Surrogate-model predictions

InGaZnO4 (P2/m), extra Na atom between lattice sites adjacent to substitutional Ga on the Zn site, an ordered alloy; ML-estimated HSE06; fixed-charge binding energy (q = +2) -0.49 eV
wurtzite GaN, single Li atom replacing Ga next to one Fe atom in an interstitial position; ML-predicted HSE06; energy released by the reaction Li_Ga(-2) + Fe_i(+1) → Li_Ga–Fe_i(-1) 1.98 eV
α-Al2O3, Ca substituting for Al and the Li-on-Al substitution on neighbouring sites; ML-predicted HSE06; binding energy evaluated at mid-gap -0.82 eV
CuAu-I ordered InGaAs2, Cd on In's site next to a vacancy of As, an ordered alloy; estimated HSE06; binding energy (positive if they attract) (Cd_In(-1) + v_As(+1) + 2 h⁺ → Cd_In–v_As(+2)) 0.67 eV
monoclinic HfO2, interstitial H atom adjacent to the Li interstitial; ML-HSE06; charge-conserving binding energy for H_i(-1) + Li_i(-1) → H_i–Li_i(-2) 0.06 eV
zinc-blende GaSb, P on Ga's site next to interstitial Mn; ML-estimated HSE06; binding energy (positive if they attract) (Fermi level at the conduction band's bottom) 0.67 eV
hexagonal La2O3 (P-3m1), Cd on La's site next to Zr on La's site; ML-estimated HSE06; binding energy (positive if they attract) (Cd_La(-1) + Zr_La(-1) → Cd_La–Zr_La(-2)) 0.31 eV
monoclinic ZrO2, copper on the zirconium site paired with manganese at a zirconium site; ML-predicted HSE06; binding energy (positive if they attract) (Cu_Zr(-3) + Mn_Zr(-2) → Cu_Zr–Mn_Zr(-5)) -0.85 eV
Hf0.5Zr0.5O2 in hafnia's polar orthorhombic form, with Hf and Zr in alternate (001) planes, single O vacancy paired with an extra Li atom between lattice sites at nearest-neighbour distance; ML-predicted HSE06; complex binding energy, v_O(-2) + Li_i(-1) → v_O–Li_i(-3) 0.98 eV
romarchite (tin monoxide), complex formed by a S dopant on an O site and vanadium at an interstitial site; ML-estimated DFT-HSE06; pairing energy for (S(O)-vanadium(i))²⁺ formed from S(O)⁰ + vanadium(i)²⁺ (isolated defects minus complex) 0.12 eV
SiGe, ordered as zinc blende (the real alloy is random), nearest-neighbour pair of an interstitial K atom and interstitial F; estimated HSE06; binding energy (positive if they attract) (between neutral defects) 1.69 eV
β-Ga2O3, Mo on Ga's site next to interstitial Ni; surrogate HSE06; binding energy for Mo_Ga(+1) + Ni_i(+2) → Mo_Ga–Ni_i(+3) -0.8 eV